Estimated by a model fitted to DFT

We ran ML-predicted r²SCAN+rVV10 on Pmmn TaNi3(010) on Pm-3n Mo3Ga(110) and found that its work of separation is 5.56 J/m².
When the RbTmO2(10-14)/CuGaSe2(101) interface is calculated with ML-predicted r²SCAN+rVV10, the work of separation is 0.61 J/m².
When the IrO2(100)/CuSe2(010) interface is calculated with ML-predicted r²SCAN+rVV10, the work of separation is 1.1 J/m².
When I4/mmm Pa(110) on P42/mnm TaO2(100) is calculated with ML-predicted r²SCAN+rVV10, the work of separation is 3.06 J/m².
When a film of Cr(110) on O-terminated PtCoO2(0001) is calculated with ML-predicted r²SCAN+rVV10 (remark: this method has passed no lab check, and failed one on pairs that react), the work of separation is 4.62 J/m².
When the Ni(110)/Zr2Ni(101) interface is calculated with ML-predicted r²SCAN+rVV10, the work of separation is 4.55 J/m².
When the TiSi2(001) (Cmcm)/SrS2(112) interface is calculated with ML-predicted r²SCAN+rVV10 (remark: this method failed a lab check: work of separation), the work of separation is 1.14 J/m².
When the IrO2(100)/BeO2H2(001) interface is calculated with ML-predicted r²SCAN+rVV10 (remark: this method failed a lab check: work of separation), the work of separation is 2.1 J/m².
When Pm-3m NbIr3(110) on Pnma Bi2S3(100) is calculated with ML-predicted r²SCAN+rVV10 (remark: this method failed a lab check: work of separation), the work of separation is 2.31 J/m².
We ran ML-predicted r²SCAN+rVV10 on Pm-3n W(100) on Pm-3m Cu3Au(100) and found that its work of separation is 4.84 J/m².
We ran ML-predicted r²SCAN+rVV10 on the CoSi(111)/hexagonal Co(0001) interface and found that its work of separation is 3.74 J/m².
When a film of Ir(111) on TaN-terminated Ta2N(11−21) is calculated with ML-predicted r²SCAN+rVV10 (remark: this method has passed no lab check, and failed one on pairs that react), the work of separation is 5.25 J/m².